Properties predicted by machine learning for known or invented materials

[ML-hybrid DFT (HSE06)] CsNiI₃(101̄0) surface (#194), from the bulk band edges: IP = 5.57 eV
[ML-GW (G0W0 from r2SCAN)] K₄Ti₄OI₁₂ (#8): predicted VBM–CBM gap = 1.74 eV
[ML-DFT (r2SCAN)] Sn4Cu7Bi6 (Im-3m), (211) surface: electron work function = 4.22 eV
[ML-DFT (r2SCAN)] film of YTe on ZnS(001): interfacial energy per unit area (γ_int) = -1.02 J m-2
[ML-DFT (r2SCAN)] Ra₆ThV₃As₃O₂₀ (#2): shear modulus μ = 25.2 GPa
[an ML model of a dielectric-dependent hybrid + SOC] β-Ga₁.₇₅In₀.₂₅O₃/β-Ga₀.₅Al₁.₅O₃ interface grown on β-Al₀.₂₅Ga₁.₇₅O₃(2̄01) (remark: this method failed a lab check): CBO (β-Al₁.₅Ga₀.₅O₃ relative to β-In₀.₂₅Ga₁.₇₅O₃) = 1.29 eV
[ML-r2SCAN+rVV10 with HSE06 band edges] TiAl(101) [P4/mmm] on an AlAs(100) [F4̄3m] substrate (remark: this method failed a lab check): φBn = 1.06 eV
[ML-hybrid DFT (HSE06)] Hf₃Mn₃O₈ (#212): predicted VBM–CBM gap = 1.16 eV
[ML-r2SCAN+rVV10] ZnBe4S5 (I-4), (110) surface: E_surf = 0.83 J m-2
[ML-r2SCAN with hybrid band edges] amorphous Si0.8Hf0.2O1.22N0.52 on monolayer MoSe2 (remark: a learned potential made the glass; this method failed a lab check): electron barrier height = 2.00 eV
[ML-DFT (r2SCAN)] 91.9SiO₂–8.1Y₂O₃ glass (mol%) (remark: a learned potential made the glass): formation energy = -3.03 eV per atom
[ML-DD-RSH-CAM] ordered Ba₀.₅Ca₀.₅O (#141), lithium substitutional on barium (remark: further charges may be stable): trap level Et − Ev (0/−) = 1.59 eV
[ML-r2SCAN+rVV10] Al(111) deposited on Bi₂O₃(010) (remark: this method failed a lab check): work of interfacial separation per unit area = 1.03 J m-2
[ML-DFT (r2SCAN)] 41.8Bi₂O₃–58.2PbO glass (mol%) (remark: a learned potential made the glass): dielectric constant κ (static) = 21.6
[ML-DFT (r2SCAN)] Mn₂RuN (#160): formation energy = -0.29 eV per atom
[ML-hybrid DFT (HSE06)] NiGaScO₄ (#74): predicted VBM–CBM gap = 4.01 eV
[ML-r2SCAN with HSE06 band edges] LaSeF (#194), bromine substitutional on selenium, at the chemical potential limit most favorable to the defect (remark: further charges may be stable): defect formation energy E^f for a mid-gap Fermi level = -1.01 eV
[ML-DFT (r2SCAN)] Ba₄AlTaO₈ (#9): formation energy = -3.18 eV per atom
[ML-DFT (r2SCAN)] crystalline Mo₃WC₄/a-Al₂O₃ gate stack (remark: a learned potential made the glass; this method failed a lab check): Φm,eff = 4.23 eV
[ML-r2SCAN+rVV10] Tl(0001) deposited on ZrN(001) (remark: this method failed a lab check): work of interfacial separation per unit area = 1.17 J m-2
[ML-DFT (r2SCAN)] SrCaMgSn2O7 (R3m), at 300 K: isotopically pure lattice thermal conductivity = 3.3 W m⁻¹ K⁻¹
[ML-r2SCAN+rVV10 with HSE06 band edges] InSe(0001) [R3m]/CuAlS₂(101) [I4̄2d] stack: VBO (InSe relative to CuAlS₂) = 0.21 eV
[ML-r2SCAN and r2SCAN+rVV10] GeS2 (I-42d): static dielectric constant ε0 = 8.1
[ML-r2SCAN+rVV10] amorphous Ca55Si45 oxynitride with 23% N (remark: a learned potential made the glass): formation energy = -2.79 eV per atom
[ML-r2SCAN+rVV10] mullite-type Bi₂Ga₄O₉(130) surface, from the bulk band edges: IP = 6.54 eV
[ML-r2SCAN and r2SCAN+rVV10] ordered Ba₂AuAs₀.₅P₀.₅ (#10): high-frequency dielectric constant ε∞ = 9.4
[ML-r2SCAN+rVV10] K2Ge3Cl8 (C2/m): hole effective mass = 5.5 mₑ
[ML-DFT (r2SCAN)] Sr₄Pt₂Ga₃(001) surface (#12): electron work function = 2.69 eV
[ML-r2SCAN+rVV10] InGaSb₂(112) [P4̄m2] [zincblende (110)] deposited on BaZnOS(010) [Cmcm] (remark: this method failed a lab check): interface separation energy = 0.39 J m-2
[ML-r2SCAN+U] Sr₂MnHfO₆ (#12) (remark: without LO-TO splitting): highest optical phonon frequency at Γ = 831 cm^-1
[ML-DFT (r2SCAN)] MgTaSi (#156): formation energy = -0.18 eV per atom
[ML-hybrid DFT (HSE06)] Mo₈O₂₁ (#5): high-frequency dielectric constant ε∞ = 5.76